<!-- BaBe2As2 ML-estimated thermal conductivity κ: 3.32 W m⁻¹ K⁻¹ -->